Machine-learning estimates for known or invented materials (not first-principles results):

Calculations on the (100) surface of Bi3Zn3Al in Cmcm with ML-DFT-r2SCAN yield an E_vac − E_F of 4.25 eV.
With ML-r2SCAN+rVV10, we obtain for the (11-20) surface plane of Rb2Pb2BiSb in #156 an E_vac − E_F of 3.23 eV.
Calculations on the (130) surface plane of Hf6MoFe5 in #65 with ML-DFT-r2SCAN yield an E_vac − E_F of 3.85 eV.
With ML-DFT-r2SCAN, we obtain for the (001) surface plane of HfV2N2 in #71 an E_vac − E_F of 2.50 eV.